These calculated values have been blurred a little, so none is exact

1. alpha-quartz SiO2 (P3221), Mg on Si's site next to interstitial H: approximate HSE06 binding energy of the pair in charge state -1 3.44 eV